Surrogate-model predictions for materials that may not exist

* amorphous iron-zirconium-silicon-boron alloy (63 at.% Fe, 5 at.% Zr, 22 at.% Si and 10 at.% B): ML-r2SCAN (remark: a learned potential made the glass) mass density 6.66 g/cm³
* amorphous germanium-silicon-tellurium-selenium (50 at.% Ge, 16 at.% Si, 17 at.% Te and 17 at.% Se): ML-r²SCAN+rVV10 (remark: a learned potential made the glass) mass density 4.75 g/cm³
* amorphous As19Se51Te30: ML-r²SCAN+rVV10 (remark: a learned potential made the glass) mass density 4.88 g/cm³
* amorphous zirconium-tantalum-selenium (46 at.% Zr, 17 at.% Ta and 37 at.% Se): ML-r²SCAN+rVV10 (remark: a learned potential made the glass) mass density 7.73 g/cm³
* amorphous As27Sb5Te68: ML-r²SCAN+rVV10 (remark: a learned potential made the glass) mass density 5.56 g/cm³
* amorphous germanium-selenium-sulfur (46 at.% Ge, 39 at.% Se and 15 at.% S): ML-r²SCAN+rVV10 (remark: a learned potential made the glass) mass density 4.37 g/cm³
* a-(Mg0.84Ba0.16)O: ML-r²SCAN+rVV10 (remark: a learned potential made the glass) mass density 3.60 g/cm³
* amorphous Nb-doped In2O3 (23 cation % Nb): ML-r²SCAN+rVV10 (remark: a learned potential made the glass) mass density 6.38 g/cm³
* amorphous germanium-arsenic-selenium (28 at.% Ge, 43 at.% As and 29 at.% Se): ML-r²SCAN+rVV10 (remark: a learned potential made the glass) mass density 4.72 g/cm³
* amorphous cobalt-chromium-boron alloy (82 at.% Co, 7 at.% Cr and 11 at.% B): ML-r2SCAN (remark: a learned potential made the glass) mass density 8.44 g/cm³
* amorphous zirconium-cobalt-gallium-boron (23 at.% Zr, 22 at.% Co, 6 at.% Ga and 49 at.% B): ML-r2SCAN (remark: a learned potential made the glass) mass density 6.60 g/cm³
* amorphous cobalt-iron-tantalum-boron alloy (39 at.% Co, 31 at.% Fe, 14 at.% Ta and 16 at.% B): ML-r2SCAN (remark: a learned potential made the glass) mass density 9.97 g/cm³
* amorphous Si/Zr-doped La2O3 (12 cation % Si and 5 cation % Zr): ML-r²SCAN+rVV10 (remark: a learned potential made the glass) mass density 5.91 g/cm³
* a-Si21.6Al11.9Hf3.7O50.8N11.9: ML-r²SCAN+rVV10 (remark: a learned potential made the glass) mass density 3.43 g/cm³
* amorphous indium-arsenic-selenium (10 at.% In, 41 at.% As and 49 at.% Se): ML-r²SCAN+rVV10 (remark: a learned potential made the glass) mass density 4.78 g/cm³
* a-Si-Bi-K-Mg-O (cation ratio Si:Bi:K:Mg = 62:23:9:6): ML-r²SCAN+rVV10 (remark: a learned potential made the glass) mass density 3.93 g/cm³
* amorphous Nb-doped La2O3 (8 cation % Nb): ML-r²SCAN+rVV10 (remark: a learned potential made the glass) mass density 6.14 g/cm³
* a-Si-P-Ga-O (cation ratio Si:P:Ga = 45:36:19): ML-r²SCAN+rVV10 (remark: a learned potential made the glass) mass density 2.63 g/cm³
* amorphous Zr29Ni26P35B10: ML-r2SCAN (remark: a learned potential made the glass) mass density 5.99 g/cm³
* a-Si28.1Zr7.4In3.5O30.5N30.5: ML-r²SCAN+rVV10 (remark: a learned potential made the glass) mass density 3.68 g/cm³
* amorphous Y/Si-doped HfO2 (11 cation % Y and 6 cation % Si): ML-r²SCAN+rVV10 (remark: a learned potential made the glass) mass density 8.65 g/cm³
* amorphous Y-doped TiO2 (18 cation % Y): ML-r²SCAN+rVV10 (remark: a learned potential made the glass) mass density 4.22 g/cm³
* amorphous cobalt-chromium-boron alloy (47 at.% Co, 41 at.% Cr and 12 at.% B): ML-r2SCAN (remark: a learned potential made the glass) mass density 7.56 g/cm³
* amorphous germanium-arsenic-antimony-selenium (7 at.% Ge, 19 at.% As, 37 at.% Sb and 37 at.% Se): ML-r²SCAN+rVV10 (remark: a learned potential made the glass) mass density 5.27 g/cm³